Neural-network predictions.

According to ML-r2SCAN with HSE06's shift, Hf0.56Ta0.24Sc0.2O0.81N0.81 glass (remark: a learned potential made the glass; this method failed a lab check) has a n at 633 nm of 2.49.
At the ML-r2SCAN with HSE06's shift level, a-Zr₀.₄₄Hf₀.₃₈Ta₀.₁₃Y₀.₀₅O₂.₀₄ (remark: a learned potential made the glass; this method failed a lab check) shows a n at 633 nm of 2.14.